# Output of a DFT surrogate for possibly hypothetical materials (not simulated directly)

1. silicon scandium tantalum oxide glass (Sc/(Si+Sc+Ta) = 0.41, Ta/(Si+Sc+Ta) = 0.13): ML-HSE06 (remark: a learned potential made the glass) predicted band gap including tail states 5.34 eV
2. SiAlON glass (24.9 at.% Si, 13.4 at.% Al, 45 at.% O and 16.6 at.% N): ML-HSE06 (remark: a learned potential made the glass) predicted band gap including tail states 4.71 eV
3. amorphous Al47Si37La9Sr7 oxide: ML-HSE06 (remark: a learned potential made the glass) predicted band gap including tail states 5.54 eV
4. amorphous Si89Ti8Y3 oxide: ML-HSE06 (remark: a learned potential made the glass) predicted band gap including tail states 5.31 eV